| compound | space group | case | functional | surface energy [J/m²] |
|---|---|---|---|---|
| MgGa2Te4 | I-4 | (100) surface plane | ML-r²SCAN+rVV10 | 0.52 |